Approximate values from a learned model for real and hypothetical materials.

## Sb2 Sc1 Y3 (space group Immm), (102) face
ML-DFT-r2SCAN results
surface energy: 0.97 J/m²

## Mn6 Mo5 Sn8 (space group Pnma), (100) face
ML-DFT-r2SCAN results
surface energy: 1.05 J/m²

## Au3 Cu3 Fr2 Te4 (space group P-3m1), (02-21) face
ML-r²SCAN+rVV10 results
surface energy: 0.31 J/m²

## Bi1 I2 Li1 S1 (space group P3m1), (0001) face
ML-r²SCAN+D4 results
surface energy: 0.07 J/m²

## VPtB3 (space group Cmcm), (010) surface
ML-DFT-PBEsol results
surface energy: 1.52 J/m²

## Mo1 Na4 O5 (space group P-1), (10-1) face
ML-r²SCAN+U results
surface energy: 0.56 J/m²

## Al1 Cu1 Hg1 Mn1 Te4 (space group I-4), (101) face
ML-r²SCAN+rVV10 results
surface energy: 0.45 J/m²

## Ba1 Ge3 Ti1 (space group I4mm), (112) face
ML-DFT-r2SCAN results
surface energy: 0.75 J/m²

## Hf2 Nb1 Si2 (space group P4/mbm), (201) face
ML-DFT-r2SCAN results
surface energy: 2.31 J/m²

## aurous bromide (AuBr) (space group F-43m), (100) face
ML-DFT-r2SCAN results
surface energy: 0.03 J/m²

## Nb4 Te4 V1 (space group Cm), (010) face
ML-r²SCAN+rVV10 results
surface energy: 0.65 J/m²

## Si11 Te8 (space group Imm2), (001) face
ML-DFT-PBEsol results
surface energy: 0.23 J/m²